CaPbSiSe4 (space group P2_1/m)
functional: ML-r2SCAN + SOC
spin splitting of the valence band: 0.00 meV